Rough figures, taken from calculations and perturbed at random

When Lu occupying one Hf site next to the W-on-Hf substitution in monoclinic HfO2 is calculated with approximate HSE06, the binding energy for Lu_Hf(-1) + W_Hf(0) → Lu_Hf–W_Hf(-1) is -0.32 eV.